Surrogate-model predictions

With ML-HSE06, we obtain for the Zr_Si–As_O pair in quartz (silicon(IV) oxide) (P3_221, No. 154) a pairing energy (energy cost of separating the pair) for As_O³⁺ + Zr_Si⁰ -> (As_O-Zr_Si)³⁺ of 2.54 eV.

Calculations on the F_i–La_Sn pair in cassiterite (tin(IV) oxide) with ML-predicted HSE06 yield a pairing energy (energy cost of separating the pair) for La_Sn⁺ + F_i⁰ -> (La_Sn-F_i)⁺ of 1.14 eV.

Calculations on K on Sn's site next to P on Sn's site in α-SnO (P4/nmm) with ML-predicted HSE06 yield a pairing energy (energy cost of separating the pair) for K_Sn⁻ + P_Sn⁺ -> (K_Sn-P_Sn)⁰ of 0.7 eV.

With ML-estimated HSE06, we obtain for the Nb_Zr–Ba_Zr pair in monoclinic zirconium(IV) oxide (P2_1/c, No. 14) (remark: shallow levels aren't counted) a (3-/2-) level relative to the valence band maximum of 4.86 eV.

Calculations on the V_W–Sr_W pair in 2H-tungsten(IV) selenide with ML-estimated HSE06 (remark: shallow levels aren't counted) yield a (-/0) level relative to the valence band maximum of 0.65 eV.

Calculations on F on As's site next to N on As's site in cubic BAs (F-43m) with ML-HSE06 yield a pairing energy (energy cost of separating the pair) for F_As⁰ + N_As⁰ -> (F_As-N_As)⁰ of 0.77 eV.

Calculations on the Sn_Ga–Hf_Ga pair in zincblende gallium monophosphide (F-43m, No. 216) with ML-HSE06 yield a pairing energy (energy cost of separating the pair) for neutral defects of -0.23 eV.

With ML-r2SCAN, we obtain for diffusion of the Al_N-V_N complex in cubic titanium(III) nitride (TiN) (Fm-3m, No. 225) (rock-salt) a migration barrier of 3.79 eV.

Calculations on the K_i–C_Si pair in beta-trisilicon tetranitride with ML-estimated HSE06 (remark: shallow levels aren't counted) yield a (3-/-) level relative to the valence band maximum of 4.82 eV.

With surrogate HSE06, we obtain for Fe on Al's site next to N on O's site in α-Al2O3 (R-3c) (remark: shallow levels aren't counted) a (+/2+) level relative to the valence band maximum of 1.15 eV.

With ML-estimated r2SCAN, we obtain for Br migration by the vacancy mechanism in ZrSiO4 (I41/amd) (zircon-type, on O's site, paired with a vacancy of O, charge -1) a migration barrier of 4.25 eV.

With ML-predicted HSE06, we obtain for the In_Ga–F_As pair in cubic gallium monoarsenide a pairing energy (energy cost of separating the pair) for neutral defects of 0.62 eV.

With estimated r2SCAN, we obtain for diffusion of the Cl_N-V_N complex in hexagonal aluminium nitride (AlN) (P6_3mc, No. 186) (wurtzite, q = +1) a migration barrier of 4.89 eV.

With ML-HSE06, we obtain for the Cr_i–W_Ga pair in cubic gallium(III) antimonide a pairing energy (energy cost of separating the pair) for W_Ga⁺ + Cr_i⁺ -> (W_Ga-Cr_i)²⁺ of 0.17 eV.

Calculations on the Cl_i–Ba_In pair in CuAu-I ordered In0.5Ga0.5As (ordered alloy phase) with ML-predicted HSE06 yield a pairing energy (energy cost of separating the pair) for neutral defects of 1.16 eV.

Calculations on the Cu_i–C_i pair in 4H-carborundum (P6_3mc, No. 186) with ML-estimated HSE06 (remark: shallow levels aren't counted) yield a (0/+) level relative to the valence band maximum of 1.67 eV.

With ML-estimated HSE06, we obtain for the Cr_i–Mg_Hf pair in monoclinic ordered Hf0.5Zr0.5O2 (Pc, No. 7) (ordered alloy phase) (remark: shallow levels aren't counted) a (4-/3-) level relative to the valence band maximum of 5.54 eV.

Calculations on the K_i–H_i pair in cubic indium monophosphide (F-43m, No. 216) with ML-HSE06 yield a pairing energy (energy cost of separating the pair) for H_i⁻ + K_i⁺ -> (H_i-K_i)⁰ of 0.68 eV.

Calculations on the P_Si–Mg_Si pair in c-elemental silicon with ML-estimated HSE06 yield a pairing energy (energy cost of separating the pair) for Mg_Si²⁻ + P_Si⁺ -> (Mg_Si-P_Si)⁻ of 1.49 eV.

With ML-HSE06, we obtain for interstitial Fe next to interstitial Na in monoclinic HfO2 (P21/c) a pairing energy (energy cost of separating the pair) for n-type limit, E_F = E_c of 0.35 eV.

Calculations on Se migration by the vacancy mechanism in MgO (Fm-3m) (rock-salt, on O's site, paired with a vacancy of O, charge +2) with estimated HSE06 yield a migration barrier of 2.87 eV.

With ML-HSE06, we obtain for the Ni_i–Ge_B pair in h-boron nitride (P6_3/mmc, No. 194) (remark: shallow levels aren't counted) a (-/0) level relative to the valence band maximum of 3.73 eV.

With surrogate HSE06, we obtain for selenium hopping between interstitial positions in trigonal lanthanum sesquioxide (La2O3) (P-3m1, No. 164) (hexagonal, q = -2) a migration barrier of 0.95 eV.

Calculations on lithium hopping between interstitial positions in cubic zinc monosulfide (ZnS) (F-43m, No. 216) (zinc-blende, q = +1) with ML-predicted r2SCAN yield a migration barrier of 0.58 eV.